Surrogate-model predictions

estimated HSE06 gives a pair made of interstitial K and a Ti substitutional on Zr in monoclinic ZrO₂ a complex binding energy for Fermi level at the host's own trapped hole's level (energy cost of separating the pair) of 0.28 eV.
surrogate HSE06 gives a pair made of interstitial C and a S substitutional on O in MgO (Fm3̄m, cubic) a complex binding energy for S_O× + Cᵢ′′ → (S_O-Cᵢ)′′ (energy cost of separating the pair) of 0.39 eV.